# A fitted model's guesses

ML-r²SCAN with HSE06 band edges run on Ba3(PO4)2 [R-3m], Sr on Ba's site, in the growth that favours it most (remark: further charges may be stable) finished: formation energy with the Fermi level at midgap = 0.1 eV
an ML model of the study of a defect (r²SCAN+rVV10, against HSE06's band edges) run on BaMgBiF (barium magnesium bismuth fluoride) [P4/nmm], Er_Mg (remark: further charges may be stable) finished: ΔE_f of the defect at midgap under optimal growth conditions for its formation = 1.1 eV
ML-r²SCAN+rVV10 with HSE06 band edges run on LaAsS3 [P21/m], N on S's site, in the growth that favours it most (remark: further charges may be stable) finished: formation energy with the Fermi level at midgap = 2.3 eV
ML-r²SCAN+rVV10 with HSE06 band edges run on Be5Zn2Sb3P5 [C2], Va_P, growth conditions giving the lowest defect formation energy (remark: further charges may be stable) finished: formation energy with the Fermi level at midgap = 2.0 eV
ML-r²SCAN with HSE06 band edges run on MgSO4 [Cmcm], Al_Mg, growth conditions giving the lowest defect formation energy (remark: further charges may be stable) finished: formation energy with the Fermi level at midgap = 1.7 eV
ML-r²SCAN with HSE06 band edges run on Zn2NF [Fd-3m], Va_Zn, growth conditions giving the lowest defect formation energy (remark: further charges may be stable) finished: formation energy with the Fermi level at midgap = 3.5 eV
ML-r²SCAN with HSE06 band edges run on Mg2Si (magnesium silicide) [P21/c], Va_Si, growth conditions giving the lowest defect formation energy (remark: further charges may be stable) finished: formation energy with the Fermi level at midgap = 1.4 eV
an ML model of the study of a defect (r²SCAN, against HSE06's band edges) run on CuIn2PS2 [I-4m2], H_i (remark: further charges may be stable) finished: ΔE_f of the defect at midgap under optimal growth conditions for its formation = 1.2 eV
ML-r²SCAN with HSE06 band edges run on C8H5CuN2O2 [P21/c], Cu vacancy, in the growth that favours it most (remark: further charges may be stable) finished: formation energy with the Fermi level at midgap = 0.5 eV
ML-r²SCAN with HSE06 band edges run on Cu2CdGeSe2S2 [Fmm2], Mg_Cu, growth conditions giving the lowest defect formation energy (remark: further charges may be stable) finished: formation energy with the Fermi level at midgap = 0.6 eV
ML-r²SCAN+rVV10 with HSE06 band edges run on SiSe2 [Ibam], F on Se's site, in the growth that favours it most (remark: further charges may be stable) finished: formation energy with the Fermi level at midgap = 1.7 eV
ML-r²SCAN with HSE06 band edges run on As2Te2O9 [Cc], Br_Te, growth conditions giving the lowest defect formation energy (remark: further charges may be stable) finished: formation energy with the Fermi level at midgap = 2.6 eV
ML-r²SCAN with HSE06 band edges run on α-Bi2Mo3O12, H_i, growth conditions giving the lowest defect formation energy (remark: further charges may be stable) finished: formation energy with the Fermi level at midgap = -0.1 eV
an ML model of the study of a defect (r²SCAN, against HSE06's band edges) run on CuVO3 [R-3], Mo on V's site (remark: further charges may be stable) finished: ΔE_f of the defect at midgap under optimal growth conditions for its formation = 0.2 eV
an ML model of the study of a defect (r²SCAN, against HSE06's band edges, with one trapped carrier's self-interaction removed) run on BeS (beryllium sulfide) [F-43m], O_S (remark: further charges may be stable) finished: ΔE_f of the defect at midgap under optimal growth conditions for its formation = 1.7 eV
ML-r²SCAN with HSE06 band edges run on NH4MnAs3S6 [R3], Va_As, growth conditions giving the lowest defect formation energy (remark: further charges may be stable) finished: formation energy with the Fermi level at midgap = 1.5 eV
ML-r²SCAN with HSE06 band edges run on Sr2NCl [Fd-3m], N_Cl, growth conditions giving the lowest defect formation energy (remark: further charges may be stable) finished: formation energy with the Fermi level at midgap = 1.6 eV
ML-r²SCAN with HSE06 band edges run on InAs (indium arsenide) [F-43m], Se_As, growth conditions giving the lowest defect formation energy (remark: further charges may be stable) finished: formation energy with the Fermi level at midgap = -0.3 eV
ML-r²SCAN with HSE06 band edges run on Sr2GdPN4 [Pmn21], Va_Gd, growth conditions giving the lowest defect formation energy (remark: further charges may be stable) finished: formation energy with the Fermi level at midgap = 3.9 eV
an ML model of the study of a defect (r²SCAN, against HSE06's band edges) run on ZnSi2O5 [Cccm], N_O (remark: further charges may be stable) finished: ΔE_f of the defect at midgap under optimal growth conditions for its formation = 2.5 eV
ML-r²SCAN+rVV10 with HSE06 band edges run on CuGa3P2Se2 [P-4m2], Va_Se, growth conditions giving the lowest defect formation energy (remark: further charges may be stable) finished: formation energy with the Fermi level at midgap = 2.0 eV
an ML model of the study of a defect (r²SCAN, against HSE06's band edges) run on Sc2HfO5 (scandium hafnium oxide) [Pnma], Zn_i (remark: further charges may be stable) finished: ΔE_f of the defect at midgap under optimal growth conditions for its formation = 2.0 eV
ML-r²SCAN with HSE06 band edges run on ordered In1.5Al0.5O3 [Ia-3], Va_O, growth conditions giving the lowest defect formation energy (remark: further charges may be stable) finished: formation energy with the Fermi level at midgap = -0.6 eV
ML-r²SCAN with HSE06 band edges run on ordered Zn0.75Mg0.25Te [I-42m], Zn_i, growth conditions giving the lowest defect formation energy (remark: further charges may be stable) finished: formation energy with the Fermi level at midgap = 2.1 eV